Surrogate-model predictions for possibly hypothetical materials.

ML-DFT (r2SCAN) run on LaCu5Si (C2/m), neutral Cu vacancy, Cu-rich finished: formation energy = 0.7 eV
ML-r2SCAN+rVV10 run on C19Na15MnSeO3 (P-1) finished: estimated band gap = 1.0 eV